Estimates, from a fitted model

# ML-estimated refractive index; ML-estimated zero-frequency dielectric constant; ML-estimated formation enthalpy [eV per atom]; ML-estimated thermal conductivity [W m⁻¹ K⁻¹]
KInSi2O6 = 1.67 7.3 -2.74 4.11
Zn3Sb2O8 (Cmce) = 1.96 12 -1.72 4.59
Rb2BaTi3Ga2O11 = 1.98 22 -2.87 1.53
RbSrF3 = 1.39 7.1 -3.67 2.37
Ag0.2444Cu0.9776Ga5.187Se7.591 = 2.75 10 -0.69 2.39
Ca3Al2Li12O12 = 1.69 10 -2.62 4.01
KLiSeO4 = 1.51 5.9 -1.65 1.61
RbZrPO5 = 1.73 12 -3.08 2.40
HoRh2Pb4F17 = 1.76 16 -2.52 0.66
Sc5Nd3O12 = 2.08 21 -3.90 3.85
Nb2HfMgO8 = 2.15 22 -3.20 2.25
AgCu2KS5O18 = 1.69 6.9 -1.41 2.22
Na7YSi3W2O17 = 1.68 9 -2.66 1.58
S2MoCl2 = 2.31 6.2 -0.76 2.13
Rb2Ca2Cr3O12 (P213) = 1.81 7.3 -2.28 1.92
TeP2H8Cl6 = 1.78 5.1 -0.42 1.29